Estimated by a model fitted to DFT

Within ML-predicted r²SCAN+rVV10, a rhombohedral B13C2 (0001)/cubic LaB6 (111) junction is found to have a work of separation of 3.46 J/m².
Within ML-predicted r²SCAN+rVV10, a tetragonal Ta2Si (112)/cubic BaF2 (111) junction (remark: this method failed a lab check: work of separation) is found to have a work of separation of 0.87 J/m².
Within ML-predicted r²SCAN+rVV10, a β-W (111)/hexagonal ZnO (10-10) junction (remark: this method failed a lab check: work of separation) is found to have a work of separation of 2.75 J/m².
a C15 YNi2 (100)/cubic Rb2PtCl6 (111) junction was studied in ML-predicted r²SCAN+rVV10 (remark: this method failed a lab check: work of separation), where its work of separation equals 2 J/m².